# Approximate values from a learned model for possibly hypothetical materials (not simulated directly)

Calculations on the PbHf<sub>x</sub>Ti<sub>1−x</sub>O<sub>3</sub> (x = 0.25)–AgTaO<sub>3</sub> heterointerface, (001) orientation, at the in-plane lattice constant of BaSn<sub>0.75</sub>Ge<sub>0.25</sub>O<sub>3</sub> with an ML model of a dielectric-dependent hybrid + SOC (remark: this method failed a lab check) yield a ΔE<sub>v</sub> (PbHf<sub>0.25</sub>Ti<sub>0.75</sub>O<sub>3</sub> relative to AgTaO<sub>3</sub>) of 0.4 eV.